# Predictions of a model fitted to DFT for possibly hypothetical materials

Br$_{12}$CaSr$_5$ in C2/m
functional: ML-HSE06
estimated bandgap energy: 5.6 eV

Ge$_2$Mg$_9$N$_{15}$P$_3$Si in R$\bar{3}$m
functional: ML-HSE06
estimated bandgap energy: 3.4 eV

triclinic C11H11CaNO7 in P-1, triclinic
functional: ML-HSE06
estimated bandgap energy: 3.9 eV

Al$_2$La$_3$O$_9$Ti in C2/m
functional: ML-HSE06
estimated bandgap energy: 1.8 eV